Formula & Functional & Remark & Conduction-band offset (second layer minus the first layer) [eV] \\
\hline
In0.25Ga0.75As/In0.0625Al0.25Ga0.6875As on GaAs(001) & ML-HSE06+SOC & this method failed a lab check & 0.4 \\